# Values estimated by a neural network for known or invented materials (not calculations)

C1 O9 Si3 Sn1 [P-4] by ML-r2SCAN -> εs 8.1